# ML estimates for materials that may not exist

We ran ML-r2SCAN+rVV10 with HSE06 band edges on the cubic AlP(110)/orthorhombic SrH2(011) heterojunction and found that its valence band offset of AlP with respect to SrH2 is 1.45 eV.
We ran ML-HSE06 on Ba2S2Se2Ti in I4/mmm and found that its predicted E_g is 0.21 eV.
When GdNaO4Ti in P-421m is calculated with ML-HSE06, the electronic dielectric constant is 3.92.
When P63/m Ba4Ta2O9(0001) on P4/nmm SnO(001) is calculated with ML-r2SCAN+rVV10 (remark: this method failed a lab check), the work of interfacial separation is 0.18 J/m2.